These calculated values have been blurred a little, so none is exact.

With exchange and correlation described by approximate hybrid DFT (HSE06), the energy on the substitutional site in the interior of Ge relative to the main interface site for S in place of Ge at the interface of GaAs on Ge(110) (1.46×10¹⁴ per cm²) (remark: another sort of site lies lower) is about 0.5 eV.
Estimated maximum E_saddle among steps that move the dopant for N migration by the vacancy mechanism in Al2O3 (R-3c, corundum, on O's site, paired with a vacancy of O, charge -1) (remark: At the highest saddle the closed shell isn't the lowest electronic state) (approximate hybrid DFT (HSE06)): about 4.2 eV.
When the In-on-Al or In-on-Ga substitutional defect at the interface of Al0.25Ga0.75N on (0001) GaN (0.71×10¹⁴/cm²) is treated with approximate DFT (r2SCAN), the E(solute at interface) − E(solute in bulk Al0.25Ga0.75N) is about 0.10 eV.
Next is migration of the Ge interstitial in wurtzite beryllium oxide (neutral charge state), where approximate DFT (r2SCAN) puts the upper bound on the 3D migration barrier at about 1.42 eV.
For sample 24 of the contact of amorphous Ti0.50Si0.50 on silicon with Si replaced by In at plane 2, site 4 (4 Si neighbours), the segregation energy relative to the bulk expected from approximate r2SCAN (VASP, relaxed) is -0.53 eV.
For reference, the approximate HSE06+SOC change in n-type Schottky barrier height for sample 3 of the contact of amorphous Ti0.50Si0.50 on silicon with Si replaced by In at plane 4, site 2 (4 Si neighbours) is 0.52 eV.
[approximate DFT (r2SCAN)] The interface segregation energy E_seg with respect to bulk Ge for substitutional Be on Ge or Si sites at the Si0.5Ge0.5/Ge(001) interface (0.78×10¹⁴/cm²) (remark: the alloy is an ordered stand-in) is about 0.02 eV.
At the approximate hybrid DFT (HSE06) level, the E(solute at interface) − E(solute in bulk In0.5Al0.5As) for S in place of As or P at the interface of In0.5Al0.5As on InP(001) (1.43×10¹⁴ per cm²) is about -0.02 eV.
[approximate r2SCAN+rVV10 with HSE06 band edges] The VBO (bottom layer − the top layer) for In2Se3-oct on TeO2 (remark: this method failed a lab check: barrier for holes) is 0.24 eV.
At the approximate hybrid DFT (HSE06) level, the ΔE_m for 3D migration for migration of the Sn interstitial in zincblende boron arsenide (neutral charge state) is about 3.0 eV.
Property: CBO (second layer − the first layer); system: GaAs/In0.5Al0.125Ga0.375P, strained to GaAs (001); approximate HSE06+SOC value: about 0.41 eV.
According to approximate hybrid DFT (HSE06), the binding energy (neutral pair from neutral constituents, isolated defects minus complex) for an Y–B defect pair (Y_{Al}–B_{Al}) in 2H-aluminum nitride equals -0.2 eV.
This section concerns a Ti–Ca defect pair (Ti_{Hf}–Ca_{Hf}) in baddeleyite-type hafnium oxide (remark: the host may rearrange around Ca_Hf–Ti_Hf(0); the host may rearrange around Ca_Hf(0)), whose binding energy (neutral pair from neutral constituents, isolated defects minus complex) in approximate hybrid DFT (HSE06) is about 0.5 eV.
The table lists the approximate DFT (r2SCAN) energy of segregation per defect for a Σ13(134) grain boundary in Mo with its tight atom taken out, in a 2-fold cell as -0.1 eV.
If you need the binding energy (neutral pair from neutral constituents, isolated defects minus complex) for a Na–Cu defect pair (Na_{Zn}–Cu_{Zn}) in wurtzite zinc oxide (P63mc, hexagonal) (remark: a level of Na_Zn may be missing), approximate hybrid DFT (HSE06) gives 0.67 eV.
Approximate r2SCAN+rVV10 with HSE06 band edges | PtSe2 on SnS (remark: this method failed a lab check: barrier for holes) | VBO (bottom layer − the top layer) | 1.02 eV
